| crystal | theory | electron barrier [eV] |
|---|---|---|
| lead tungstate (001)/indium(101) interface | ML-r²SCAN+rVV10 with HSE06 band edges | 0.9 |
| tantalum(V) nitride (110)/gold(111) interface | ML-r²SCAN+rVV10 with HSE06 band edges | 0.6 |
| magnesium titanate (0001)/gold(111) interface | ML-r²SCAN+rVV10 with HSE06 band edges | 3.3 |
| quartz-type germanium dioxide (0001)/vanadium(110) interface | ML-r²SCAN+rVV10 with HSE06 band edges | 0.8 |
| indium tantalate (−111)/rhodium(111) interface | ML-r²SCAN+rVV10 with HSE06 band edges | 2.3 |
| polar orthorhombic hafnia-type zirconia(210)/rhodium(001) interface | ML-r²SCAN+rVV10 with HSE06 band edges | 2.5 |
| Ag(001) on SrMoO4(001) (scheelite structure) | ML-r²SCAN+rVV10 with HSE06 band edges | 0.8 |
| TiN(001) on GaPO4(01−12) (berlinite structure) | ML-r²SCAN+rVV10 with HSE06 band edges | 1.8 |
| lanthanum scandate (100)/rhodium(001) interface | ML-r²SCAN+rVV10 with HSE06 band edges | 2.7 |
| lithium fluoride (110)/scandium trialuminide (111) interface | ML-r²SCAN+rVV10 with HSE06 band edges | 5.0 |
| hafnium silicate (101)/tin(100) interface | ML-r²SCAN+rVV10 with HSE06 band edges | 3.5 |
| diamond-type carbon(001)/tungsten(110) interface | ML-r²SCAN+rVV10 with HSE06 band edges | 4.2 |
| TiN(001) on Ta2O5(100) (B-type pentoxide structure) | ML-r²SCAN+rVV10 with HSE06 band edges | 0.5 |
| Au(001) on Sn-ended CaSnO3(010) (orthorhombic perovskite structure) | ML-r²SCAN+rVV10 with HSE06 band edges | 1.8 |
| magnesium fluoride (100)/titanium(0001) interface | ML-r²SCAN+rVV10 with HSE06 band edges | 2.4 |
| lithium fluoride (110)/gold(001) interface | ML-r²SCAN+rVV10 with HSE06 band edges | 6.5 |
| corundum-type indium oxide (11−20)/aluminum(111) interface | ML-r²SCAN+rVV10 with HSE06 band edges | -0.7 |
| cadmium fluoride (111)/AgMg(110) interface | ML-r²SCAN+rVV10 with HSE06 band edges | 0.1 |
| lithium tantalate (11−20)/molybdenum(110) interface | ML-r²SCAN+rVV10 with HSE06 band edges | 1.2 |
| lithium fluoride (110)/cadmium(0001) interface | ML-r²SCAN+rVV10 with HSE06 band edges | 5.8 |
| lithium fluoride (001)/iridium(111) interface | ML-r²SCAN+rVV10 with HSE06 band edges | 6.7 |
| Ca-ended calcium titanate (010)/CuZn(110) interface | ML-r²SCAN+rVV10 with HSE06 band edges | 1.1 |
| magnesium carbonate (10−14)/cobalt aluminide (110) interface | ML-r²SCAN+rVV10 with HSE06 band edges | 2.7 |
| lithium oxide (111)/silver(111) interface | ML-r²SCAN+rVV10 with HSE06 band edges | 5.1 |
| barium oxide (001)/tantalum(110) interface | ML-r²SCAN+rVV10 with HSE06 band edges | -0.1 |
| yttrium tantalate (010)/strontium(111) interface | ML-r²SCAN+rVV10 with HSE06 band edges | 0.6 |
| scandium oxide (110)/scandium trialuminide (111) interface | ML-r²SCAN+rVV10 with HSE06 band edges | 1.6 |
| Pt(111) on AlPO4(10−12) (berlinite structure) | ML-r²SCAN+rVV10 with HSE06 band edges | 3.7 |
| zinc blende-type silicon carbide (110)/chromium(110) interface | ML-r²SCAN+rVV10 with HSE06 band edges | 0.5 |
| Ti-ended calcium titanate (010)/silver(001) interface | ML-r²SCAN+rVV10 with HSE06 band edges | 0.3 |
| lanthanum indate (001)/AgMg(110) interface | ML-r²SCAN+rVV10 with HSE06 band edges | 1.1 |
| β-gallia-type gallium oxide (010)/beryllium(0001) interface | ML-r²SCAN+rVV10 with HSE06 band edges | 0.5 |